Q: What does ML-r2SCAN with HSE06 band edges give for a Ti₃Pt₅ contact to H-terminated diamond(111) (remark: this method failed a lab check)?
A: The electron barrier is 4.63 eV.

Task: estimate the ML-r2SCAN with HSE06 band edges result for a Mg₂Y contact to c-BN(001) (remark: this method failed a lab check).
Answer: electron barrier 3.22 eV

Task: estimate the ML-r2SCAN with HSE06 band edges result for a CrSi contact to Si(110), with segregated Sc (remark: this method failed a lab check).
Answer: electron barrier 0.32 eV

Q: What does ML-r2SCAN with HSE06 band edges give for a Ru₂Si contact to β-Ga₂O₃(100) (remark: this method failed a lab check)?
A: The electron barrier is 0.42 eV.

Task: estimate the ML-r2SCAN with HSE06 band edges result for a WNi₄ contact to InGaP₂(110) (remark: this method failed a lab check).
Answer: electron barrier 0.86 eV

Q: What does ML-r2SCAN with HSE06 band edges give for a HfW₂ contact to InGaP₂(110) (remark: this method failed a lab check)?
A: The electron barrier is 0.74 eV.

Q: What does ML-r2SCAN with HSE06 band edges give for a Cr₃Ga contact to Ge(100) (remark: this method failed a lab check)?
A: The electron barrier is 0.56 eV.

Q: What does ML-r2SCAN with HSE06 band edges give for a Ni₃Si contact to diamond(110) (remark: this method failed a lab check)?
A: The electron barrier is 4.37 eV.